{"formula": "Sr2Ti3O8", "sg": "C2/m", "case": "at 300 K", "xc": "ML-r2SCAN+U", "phonon thermal conductivity of the isotopically pure crystal [W/(m K)]": 2.6}
{"formula": "In2Po5AsPPt", "sg": "Pca21, No. 29", "case": "temperature: 300", "xc": "ML-r2SCAN", "average lattice thermal conductivity κL at 300 K without isotope scattering (Boltzmann transport equation, r2SCAN) [W/(m K)]": 1.3}